# Values estimated by a neural network for real and hypothetical materials (not first-principles results)

When Sr₅Ge₂Bi (I4/mcm, no. 140) is calculated with ML-DFT (r2SCAN), the formation energy is -0.85 eV per atom.
When F4̄3m ScPtSb(110)/P2₁3 RuSi(110) is calculated with ML-r2SCAN+rVV10 (remark: this method failed a lab check), the work of separation is 2.96 J/m².
We ran ML-r2SCAN, quasi-harmonic to first order on Ti35N36 (P3m1) and found that its mean linear thermal expansion at 300 K by r2SCAN is 7.2 10⁻⁶/K.
When the (0001) surface of CaMg3Nb5 (P3m1) is calculated with ML-DFT (r2SCAN), the work function is 3.00 eV.